Neural-network predictions for known or invented materials (not simulated directly).

ML-hybrid DFT (HSE06) predicts that triclinic F2O2PTl (P1) has an electronic polarisability of 9 Å³ per formula unit.
ML-r2SCAN with HSE06 band edges predicts that the AlGaN2 (0001)–Mo3P interface (remark: this method failed a lab check) has a hole barrier of 2.6 eV.